# Output of a DFT surrogate for materials that may not exist

We ran ML-r2SCAN on Ag₆SbTe₂ [#107] and found that its plasma frequency is 3.46 eV.
When interstitial oxygen (Oᵢ) in Sr₇Zr(BO₃)₆ [#148] is calculated with ML-HSE06 (remark: further charges may be stable), the transition level above valence band (0/-1) is 2.34 eV.
When PdTa₂O₆ [#162] is calculated with ML-r²SCAN and HSE06, the static permittivity is 24.2.
When the YAg/O-terminated diamond (110) interface is calculated with ML-r²SCAN with HSE06 band edges (remark: this method failed a lab check), the electron barrier is 3.74 eV.
We ran ML-r²SCAN+rVV10 on a (10-12) slab of Si₃N₄ (trisilicon tetranitride) [#159] and found that its surface energy is 3.09 J/m2.
When the BaF₂ (110)/Cu (111) interface is calculated with ML-r²SCAN+rVV10 with HSE06 band edges, the electron barrier is 4.08 eV.
We ran ML-r²SCAN and r²SCAN+rVV10 on PbSi₉O₂₀ [#82] and found that its electronic permittivity is 2.36.
We ran ML-HSE06 with spin–orbit coupling on In0.3125Ga0.6875As0.375Sb0.625/AlSb on In0.125Ga0.875Sb(001) (remark: this method failed a lab check) and found that its hole barrier from the first layer into the second is 0.35 eV.